Learned estimates of DFT results for materials that may not exist (not simulated directly):

ML-G0W0 with spin-orbit coupling run on BiYK₂ (Cmcm) finished: predicted band gap = 0.7 eV
ML-hybrid DFT (HSE06) run on Sc₂OC₂N₄ (C2/c) finished: predicted band gap = 4.0 eV
ML-hybrid DFT (HSE06) run on Au₉Rh₂Pt₃Ag₆Cu₅ (P4mm) finished: predicted band gap = 0.0 eV
ML-hybrid DFT (HSE06) run on VCs₂OF₅ (I4mm) finished: predicted band gap = 4.9 eV